Estimated by a model fitted to DFT

Diffusion of interstitial Se in tetragonal HfSiO4 (hafnium orthosilicate) in I41/amd, #141 (zircon-type, charge state -2) was studied in ML-r²SCAN, where its migration barrier equals 0.54 eV.

Within surrogate r²SCAN, vacancy-assisted diffusion of substitutional C on O sites in tetragonal ZrSiO4 (zirconium orthosilicate) in I41/amd, #141 (zircon-type, charge state +2) is found to have a migration barrier of 2.35 eV.

Al on C's site next to interstitial O in C in Fd-3m was studied in ML-HSE (remark: shallow levels aren't counted), where its (0/1-) acceptor level below the conduction band equals 3.26 eV.

Within surrogate HSE, the B_Ga-Cl_i associate in beta-gallia in C2/m, #12 is found to have a pairing energy for Fermi level at the conduction band minimum (isolated defects minus complex) of 0.87 eV.

La on Hf's site next to interstitial Be in HfZrO4 in Pc (an ordered alloy) was studied in ML-HSE (remark: shallow levels aren't counted), where its (2+/1+) double donor level above the valence band equals 0.48 eV.

Within ML-estimated HSE, the Al_N-Ge_Al associate in AlN (aluminium nitride) (remark: shallow levels aren't counted) is found to have a (1-/2-) double acceptor level above the valence band of 5.12 eV.

Within ML-predicted HSE, the Hf_Si-Zr_Si associate in β-trisilicon tetranitride is found to have a pairing energy for Fermi level at the valence band maximum (isolated defects minus complex) of 0.06 eV.

Within ML-predicted HSE, the Be_B-La_B associate in zinc-blende boron nitride (remark: shallow levels aren't counted) is found to have a (1+/0) donor level above the valence band of 0.79 eV.

Within surrogate HSE, the Cl_S-Cr_i associate in zinc-blende ZnS is found to have a pairing energy for Fermi level at the valence band maximum (isolated defects minus complex) of -0.96 eV.

The Sr_Si-Cl_i associate in Si (elemental silicon) was studied in surrogate HSE (remark: shallow levels aren't counted), where its (0/1-) acceptor level below the conduction band equals 0.32 eV.

Nb migration by the interstitial mechanism in Al2O3 in R-3c (corundum, charge +1) was studied in surrogate HSE, where its migration barrier equals 2.88 eV.

N migration by the interstitial mechanism in CaF2 in Fm-3m (fluorite-type, charge +3) was studied in surrogate r²SCAN, where its migration barrier equals 1.02 eV.